Values estimated by a neural network.

ML-r²SCAN and HSE06 run on triclinic CaAg4F6 (P1, No. 1) finished: static k value = 10.3
ML-r²SCAN+U and HSE06 run on trigonal ZnGeSnF6 (P312, No. 149) finished: static k value = 27.9
ML-r²SCAN and r²SCAN+rVV10 run on monoclinic Hg2CdSe3 (Cc, No. 9) finished: static k value = 19.1
ML-r2SCAN run on monoclinic Ga3AlTeSe3 (Cm, No. 8) finished: static k value = 9.3